Ca5AlAu2 (Pbam) was studied in ML-r2SCAN meta-GGA, where its real dielectric function ε1(633 nm) equals -9.5.